Machine-learning estimates, not calculations

formula & symmetry & system & theory & result \\
\hline
NiSi2 & Fm-3m & I on the Ni site paired with a Ni vacancy, fluorite-type & ML-predicted r2SCAN & migration barrier 3.06 eV \\
α-Al2O3 & - & W on the Al site paired with a Al vacancy carrying total charge -2 & ML-estimated r2SCAN & migration enthalpy 2.94 eV \\
alpha-quartz SiO2 & - & P on O's site next to interstitial Be & ML-predicted HSE06 & binding energy when E_F lies at the valence band's top -2.24 eV \\
wurtzite AlN & - & complex of substitutional manganese on the aluminum sublattice and substitutional phosphorus on the aluminum sublattice & ML-HSE06 & pair binding energy for a Fermi level at the conduction band's bottom -0.32 eV \\